Machine-learning estimates for possibly hypothetical materials (not simulated directly)

Calculations on Zn<sub>5</sub>Ni<sub>2</sub>Ag<sub>8</sub> (I4/m, tetragonal) with ML-r²SCAN yield a saturation magnetization of 0.028 T.
Calculations on Zn<sub>5</sub>Ni<sub>24</sub>ScO<sub>30</sub> (C2/m, monoclinic) with ML-r2SCAN+U yield a saturation magnetization of 0.014 T.
With ML-r²SCAN, we obtain for V<sub>3</sub>CoIr<sub>2</sub>Ga<sub>2</sub>Fe (Amm2, orthorhombic) a saturation magnetization of 0.038 T.
With ML-r²SCAN, we obtain for Nb6NiGa (Pm-3) a saturation magnetization of 0.073 T.
Calculations on EuIr<sub>2</sub>Ga<sub>6</sub> (Immm, orthorhombic) with ML-r²SCAN yield a saturation magnetization of 0.005 T.
With ML-r²SCAN, we obtain for Pd<sub>3</sub>RuCo<sub>16</sub> (P2/m, monoclinic) a saturation magnetization of 1.609 T.
Calculations on CrMnGaC (P6<sub>3</sub>mc, hexagonal) with ML-r²SCAN yield a saturation magnetization of 0.129 T.
With ML-r²SCAN, we obtain for Ta<sub>2</sub>Cr<sub>3</sub>Ge<sub>2</sub>W<sub>9</sub>O<sub>9</sub> (Amm2, orthorhombic) a saturation magnetization of 0.004 T.